Surrogate-model predictions for real and hypothetical materials (not calculations)

We ran ML-DFT-HSE06 on the (101) surface of Sr3TiVO7 [I4mm] (from the bulk band edges) and found that its ionization potential is 4.61 eV.
When Mn2VAsO6 (10-1) [No. 14] (from the bulk band edges) is calculated with ML-DFT-HSE06, the ionization potential is 6.44 eV.
We ran ML-DFT-HSE06 on the (111) surface of NpH8C14O6 [C2/m] (from the bulk band edges) and found that its ionization potential is 7.08 eV.
When the (10-10) surface of Ba6ScGa(BO3)6 [R-3] (from the bulk band edges) is calculated with ML-DFT-HSE06, the ionization potential is 6.20 eV.
We ran ML-DFT-HSE06 on the (210) surface of NaH [Fm-3m] (from the bulk band edges) and found that its ionization potential is 5.11 eV.
We ran ML-DFT-HSE06 on C10H20Cl2N4Pd (001) [No. 14] (from the bulk band edges) and found that its ionization potential is 6.45 eV.
We ran ML-DFT-HSE06 on Na2SrCeO4 (001) [No. 10] (from the bulk band edges) and found that its ionization potential is 3.89 eV.
When the (010) surface of C5H8IN3 [P21/c] (from the bulk band edges) is calculated with ML-DFT-r2SCAN, the ionization potential is 5.65 eV.
We ran ML-DFT-r2SCAN on AgBi4O6F (001) [No. 5] (from the bulk band edges) and found that its ionization potential is 5.07 eV.
When C3H9AsN6O4 (001) [No. 2] (from the bulk band edges) is calculated with ML-DFT-HSE06, the ionization potential is 7.34 eV.
When AgC6O2N2H5S (100) [No. 14] (from the bulk band edges) is calculated with ML-DFT-HSE06, the ionization potential is 5.76 eV.
When the (110) surface of HgZnTe2 [I-42d] (from the bulk band edges) is calculated with ML-r2SCAN+rVV10, the ionization potential is 5.18 eV.
We ran ML-DFT-HSE06 on BiAlF6 (110) [No. 225] (from the bulk band edges) and found that its ionization potential is 9.91 eV.
When the (100) surface of ZnCaSiS4 [P21/m] (from the bulk band edges) is calculated with ML-DFT-HSE06, the ionization potential is 6.99 eV.
When Sr2Bi2ZnTi3O12 (20-1) [No. 5] (from the bulk band edges) is calculated with ML-DFT-HSE06, the ionization potential is 6.71 eV.
We ran ML-DFT-HSE06 on RaCaO2 (100) [No. 62] (from the bulk band edges) and found that its ionization potential is 3.90 eV.